Properties predicted by machine learning for real and hypothetical materials (not first-principles results).

Calculations on Sc4PtRu5 (#123) with ML-r2SCAN meta-GGA yield a volume-normalised absorption cross-section of a small spherical particle in water over 400–700 nm of 14.9 μm²/μm³.
With ML-r2SCAN+rVV10, we obtain for SiPdO5 (#63) a longitudinal acoustic velocity of 5.65 km s⁻¹.
With ML-r2SCAN meta-GGA, we obtain for the (201) face of Ag2AsO2(PO4) (#12) a mean tensile surface stress (τ11 + τ22)/2 of 0.59 N/m.
With ML-r2SCAN+U+rVV10, we obtain for AlCu(SO4)(OH) (#11) a maximum on-site magnetic moment of 0.72 μB.